These calculated values have been blurred a little, so none is exact

## Hf0.5Zr0.5O2 in hafnia's polar orthorhombic form, with Hf and Zr in alternate (001) planes, carbon on the oxygen site
approximate HSE06 results
remark: the host may rearrange around C_O(+6); C_O(+6) may not be converged; the host may rearrange around C_O(+4)
energy of the +6/+4 transition above the valence band top: 2.18 eV